perovskite PrScO3 by ML-DFT (r2SCAN) → high-frequency relative permittivity 4.52
BaRuBr6 (R-3m) by ML-hybrid DFT (HSE06) → high-frequency relative permittivity 4.68
Li2CdSnS4 (Pc) by ML-r²SCAN and r²SCAN+rVV10 → high-frequency relative permittivity 4.59
Sr3Hf2MgZr2O12 (C2/m) by ML-DFT (r2SCAN) → high-frequency relative permittivity 4.07
LiBeVO4 (Cmcm) by ML-DFT (r2SCAN) → high-frequency relative permittivity 3.61
BiAlF6 (P1) by ML-r²SCAN+U and HSE06 → high-frequency relative permittivity 2.39
C7H5AlCl2O2 (P-1) by ML-hybrid DFT (HSE06) → high-frequency relative permittivity 2.66
Ra3Lu2O6 (P1) by ML-r²SCANh → high-frequency relative permittivity 3.79
Sr2(HF2)(PF6)F2 (Immm) by ML-hybrid DFT (HSE06) → high-frequency relative permittivity 1.92
NaO2 (Cmcm) by ML-DFT (r2SCAN) → optical dielectric constant calculated with r2SCAN 2.68
SrCeO2I (Cmcm) by ML-r²SCAN+U → high-frequency relative permittivity 3.97
RaSrW2O8 (I-4) by ML-DFT (r2SCAN) → optical dielectric constant calculated with r2SCAN 3.29
Ba2ZrSe4 (I4/mmm) by ML-r²SCAN and r²SCAN+rVV10 → high-frequency relative permittivity 7.62
C8H5NO (Pca21) by ML-hybrid DFT (HSE06) → high-frequency relative permittivity 3.10
Mg(ClO3)2 (Pmm2) by ML-hybrid DFT (HSE06) → high-frequency relative permittivity 2.47
Li8Th3ZrTe12 (P2) by ML-DFT (r2SCAN) → high-frequency relative permittivity 7.75
ErYAl2O6 (Pmc21) by ML-hybrid DFT (HSE06) → high-frequency relative permittivity 3.68
Ir2Mo3O12 (P213) by ML-hybrid DFT (HSE06) → high-frequency relative permittivity 4.42
Sr2V2O7 (C2/m) by ML-DFT (r2SCAN) → high-frequency relative permittivity 3.28
TaZnCdGaO6 (I4/m) by ML-r²SCAN+U and HSE06 → high-frequency relative permittivity 4.15
BaCaMn2WF13 (P21/c) by ML-r²SCAN+U and HSE06 → high-frequency relative permittivity 2.27
CaP7 (P21/c) by ML-hybrid DFT (HSE06) → high-frequency relative permittivity 9.2
BaSc8SnO14 (P-1) by ML-DFT (r2SCAN) → high-frequency relative permittivity 4.54
Cs4YNp3S8 (R-3m) by ML-DFT (r2SCAN) → optical dielectric constant calculated with r2SCAN 5.78